Estimates, from a fitted model

# ML-estimated energy gap [eV]; ML-estimated Debye temperature [K]; ML-estimated highest optical phonon frequency [meV]; ML-estimated linear thermal expansion coefficient [10⁻⁶/K]
Hg₇.₅As₃.₉₅P₀.₀₅Cl₆, 1.79, 140, 39, 27
Zn₀.₅Mg₀.₅Se, 3.37, 260, 37, 6.5
SnTl₂KF₅, 3.76, 160, 52, 28
Pb₀.₃Ba₀.₇Se (Fm3̄m), 1.70, 180, 18, 16
NiSO₃ (P2₁/m), 3.89, 470, 130, 14
Pb0.73Ge0.27Se, 0.34, 170, 10, 18
Na0.25Li0.75Cl, 8.76, 370, 31, 43
Sc₀.₃₁Al₀.₆₉N, 4.69, 760, 98, 4.5